| Compound | Method | Remark | Zero-frequency dielectric constant |
|---|---|---|---|
| glassy 65.2SiO2-27.8ZnO-7Li2O (mol%) | ML-DFT (r2SCAN) | a learned potential made the glass | 6.1 |
| amorphous As40Ge33Se27 | ML-DFT (r2SCAN) | a learned potential made the glass | 17 |
| amorphous La68Co32 oxide | ML-DFT (r2SCAN) | a learned potential made the glass | 22 |
| glassy 60.3SnO2-33.9ZnO-5.8Ga2O3 (mol%) | ML-DFT (r2SCAN) | a learned potential made the glass | 14 |
| amorphous Si53Na42P5 oxide | ML-DFT (r2SCAN) | a learned potential made the glass | 5.6 |
| glassy Te38H62 (ρ = 1.778 g/cm³) | ML-DFT (r2SCAN) | a learned potential made the glass | 14 |
| glassy 66.7SiO2-25.8SrO-7.5Al2O3 (mol%) | ML-DFT (r2SCAN) | a learned potential made the glass | 6.7 |
| amorphous Al54Hf26Si20 oxide | ML-DFT (r2SCAN) | a learned potential made the glass | 10 |
| glassy 85.2B2O3-14.8SrO (mol%) | ML-DFT (r2SCAN) | a learned potential made the glass | 4.6 |
| glassy 65.3SiO2-29.5TiO2-5.3Nb2O5 (mol%) | ML-DFT (r2SCAN) | a learned potential made the glass | 7.2 |
| glassy 45.9ZnO-26.2SiO2-9.3B2O3-18.6TiO2 (mol%) | ML-DFT (r2SCAN) | a learned potential made the glass | 10 |
| glassy B0.59La0.41O1.348N0.101 | ML-DFT (r2SCAN) | a learned potential made the glass | 13 |